Approximate values from a learned model for real and hypothetical materials.

We ran ML-HSEsol on cubic NaCd26S26At (F-43m) and found that its predicted VBM–CBM gap is 1.90 eV. We ran ML-DFT-HSE06 on hexagonal MgIr2 (P6_3/mmc) and found that its predicted VBM–CBM gap is 0.00 eV. When monoclinic MnMoO4 (C2/m) is calculated with ML-DFT-HSE06, the predicted VBM–CBM gap is 3.55 eV. We ran ML-DD-RSH-CAM with spin-orbit coupling on NaAuZrO3 (Pnma) and found that its predicted VBM–CBM gap is 4.11 eV. We ran ML-DFT-HSE06 on double perovskite Cs2NaYCl6 and found that its predicted VBM–CBM gap is 6.56 eV. We ran ML-DFT-HSE06 on triclinic Co8H20Cu3Ir2O14P4 (P-1) and found that its predicted VBM–CBM gap is 2.93 eV. We ran ML-DFT-HSE06 on MnGeAsP (P3m1) and found that its predicted VBM–CBM gap is 0.34 eV. We ran ML-DFT-HSE06 on tetragonal RbOF (I4mm) and found that its predicted VBM–CBM gap is 4.31 eV. We ran ML-DFT-HSE06 on tetragonal CoCa3Ge4O12 (I4mm) and found that its predicted VBM–CBM gap is 2.96 eV. When Mg3Sn2Ge2 (C2/m) is calculated with ML-DFT-HSE06, the predicted VBM–CBM gap is 0.00 eV. When hexagonal NiPdTe3 (P6_3mc) is calculated with ML-DFT-HSE06, the predicted VBM–CBM gap is 0.00 eV. We ran ML-DFT-HSE06 on monoclinic HgGe2S4 (C2/m) and found that its predicted VBM–CBM gap is 1.52 eV. When monoclinic Zn4O(PO4)2 (P2_1) is calculated with ML-DFT-HSE06, the predicted VBM–CBM gap is 4.88 eV. We ran ML-DFT-HSE06 on cubic Ca3Cu2Ge3O12 (Ia-3d) and found that its predicted VBM–CBM gap is 2.94 eV. When tetragonal CuBe2AlTe4 (I4/mcm) is calculated with ML-DD-RSH-CAM with spin-orbit coupling, the predicted VBM–CBM gap is 2.06 eV. We ran ML-DFT-HSE06 on orthorhombic BaSrGe (Pnma) and found that its predicted VBM–CBM gap is 0.55 eV. We ran ML-DFT-HSE06 on tetragonal ordered Sr0.75Ca0.25O (I4/mmm) and found that its predicted VBM–CBM gap is 4.85 eV. We ran ML-DFT-HSE06 on monoclinic NaCeBiS4 (P2_1/c) and found that its predicted VBM–CBM gap is 1.62 eV. We ran ML-DFT-HSE06 on monoclinic ordered La3BiTe0.5Se1.5 (C2/m) and found that its predicted VBM–CBM gap is 0.00 eV. When cubic K3ScN2 (Ia-3) is calculated with ML-G0W0 with spin-orbit coupling, the predicted VBM–CBM gap is 2.39 eV. When Hf7ReO16 (P1) is calculated with ML-DFT-HSE06, the predicted VBM–CBM gap is 3.01 eV. We ran ML-DFT-HSE06 on cubic ordered Mg0.6Zn0.4Te0.6Se0.4 (I-43m) and found that its predicted VBM–CBM gap is 2.74 eV. We ran ML-G0W0 with spin-orbit coupling on orthorhombic BeCd2Se3 (Cmcm) and found that its predicted VBM–CBM gap is 2.36 eV. We ran ML-DFT-HSE06 on tetragonal Sr2GaRuO6 (I4/m) and found that its predicted VBM–CBM gap is 2.26 eV.